# ML estimates for real and hypothetical materials

We ran ML-r²SCAN on MgNb5Pd6 (Immm, #71) and found that its estimated electronic band gap is 0.00 eV.